crystal  space group  theory  energy separation between the two highest valence bands [eV]
BeZn<sub>2</sub>CdTe<sub>2</sub>Se<sub>2</sub>  P1, no. 1  ML-r2SCAN  0.028